Machine-learning estimates for real and hypothetical materials (not first-principles results)

## MgCu₂SiTeSe₃ (space group No. 8), substitutional P impurity at the Si site
ML-r²SCAN with HSE06 band edges results
remark: further charges may be stable
(0/+) donor level above the valence band: 0.9 eV

## vanadium ruthenium arsenide VRuAs (space group No. 216), H interstitial defect, optimal growth conditions for forming the defect
ML-r²SCAN with HSE06 band edges results
remark: further charges may be stable
defect formation energy E^f for a mid-gap Fermi level: 1.5 eV

## non-crystalline Fe₀.₄₄Ni₀.₃₅Hf₀.₂₁
ML-DFT (r2SCAN) results
remark: a learned potential made the glass
formation energy per atom: -0.1 eV per atom

## Ru(0001)/LaScO₃(100)
ML-r²SCAN+rVV10 results
remark: this method failed a lab check
ideal work of separation (W_sep): 1.7 J/m2